Approximate values: calculated results with some random noise added.

With exchange and correlation described by approximate r²SCAN, the shift of the band offsets (InAs less GaSb) for P replacing Sb at the interface between InAs and the GaSb(001) substrate (impurity sheet density 1.33×10¹⁴ cm⁻²) is about 0.02 eV.
The approximate r²SCAN number for the segregation energy per defect of structure 2 of the Rh Σ11(332) boundary with one S atom per 2-fold cell occupying interstice 1 is about -2.29 eV.
Evaluating the conduction offset (film less substrate) for the B1 CdO (100)/SiO$_{2}$ (100) (P4$_{1}$2$_{1}$2) heterointerface with approximate r2SCAN+rVV10 with HSE06 band edges gives -4.98 eV.
[approximate r²SCAN] The lowest energy found relative to the nearest pair (charge -2, 4.76 Å apart) for Ga on Sn's site next to In on Sn's site in rutile SnO2 (P42/mnm) is about -0.12 eV.
Density functional theory with approximate HSE06 + SOC puts the shift of the electron barrier for S substituting for Si in plane 4 (site 8, 4 Si neighbors) at the a-Ti$_{0.50}$Si$_{0.50}$/Si interface, wide sample 7 at about -0.53 eV.
In the approximate r2SCAN+rVV10 with HSE06 band edges description of the orthorhombic RuAs$_{2}$ (010)/orthorhombic YCrO$_{3}$ (110) heterointerface, the conduction offset (film less substrate) is -1.50 eV.
The predicted electron barrier for an AuAl$_{2}$ contact to AlN (0001) (remark: this method failed its lab check), using approximate r2SCAN with HSE06 band edges, is 2.44 eV.
The approximate HSE06 data give the binding energy (positive if they attract) (Ta_Hf(-2) + O_i(-2) → Ta_Hf–O_i(-4)) for a tantalum-for-hafnium substitution neighboring interstitial oxygen ($\mathrm{Ta_{Hf}}$–$\mathrm{O_{i}}$) in ordered Hf$_{0.5}$Zr$_{0.5}$O$_{2}$ (#7, chemically ordered alloy) (remark: the host may rearrange around Ta_Hf–O_i(-4); some electrons of Ta_Hf–O_i(-4) may be the host's own) as about 0.1 eV.
Turning to P6/mmm NbAu2(10-10) on Pnma PbBr2(001) (remark: this method failed a lab check: work of separation), the approximate r2SCAN+rVV10 work of separation amounts to 1.7 J/m².
For pyrochlore Bi$_{2}$Ir$_{2}$O$_{7}$ (110) on an inverse perovskite Ti$_{3}$AlN (110) substrate, we find the approximate r2SCAN+rVV10 work of separation to be about 5.99 J/m².
For a system consisting of a carbon-for-oxygen substitution neighboring a titanium-for-hafnium substitution ($\mathrm{C_{O}}$–$\mathrm{Ti_{Hf}}$) in baddeleyite-type HfO$_{2}$ (remark: C_O–Ti_Hf(+6) may not be converged), the approximate r²SCAN transition level above valence band (+6/+4) is 1.31 eV.
The approximate HSE06 result for the binding energy (positive if they attract) (Fermi level at the conduction band's bottom) of an aluminum-for-zinc substitution neighboring a tin-for-zinc substitution ($\mathrm{Al_{Zn}}$–$\mathrm{Sn_{Zn}}$) in wurtzite ZnO is about 0.3 eV.
Method: approximate r2SCAN (VASP, relaxed); property: segregation energy from the bulk; structure: Ga_Si at the a-Ti$_{0.50}$Si$_{0.50}$/Si contact (plane 3, site 2, 4 Si neighbours, sample 22); value: -0.25 eV.
[approximate r²SCAN] The segregation energy (from the interior of Si) for Tl in place of Si at the interface of GaP on Si(001) (0.84×10¹⁴ per cm²) is about -0.71 eV.
The table lists the approximate HSE06 binding energy (positive if they attract) (Hf_Si(0) + P_Si(+1) → Hf_Si–P_Si(+1)) for a hafnium-for-silicon substitution neighboring a phosphorus-for-silicon substitution ($\mathrm{Hf_{Si}}$–$\mathrm{P_{Si}}$) in α-quartz SiO$_{2}$ (#154) as 0.25 eV.
For a germanium-for-gallium substitution neighboring a magnesium-for-gallium substitution ($\mathrm{Ge_{Ga}}$–$\mathrm{Mg_{Ga}}$) in beta-Ga$_{2}$O$_{3}$, approximate HSE06 gives the binding energy (positive if they attract) (Fermi level at the host's own trapped hole's level) as 0.16 eV.
Approximate r²SCAN puts the top of the highest hop in which the guest moves for diffusion of nickel-site vanadium via nickel vacancies in fluorite-type NiSi$_{2}$ (remark: The search reached its limit of time before it had tried every likely hop, so a lower path is likelier than usual; The final single points moved r2SCAN's barrier by +0.37 eV, so it depends on the k-points, or on which electronic state a run finds; In r2SCAN the search met a form with two or more host atoms on other elements' sites, 2.4 eV under the path's top) at about 3.44 eV.
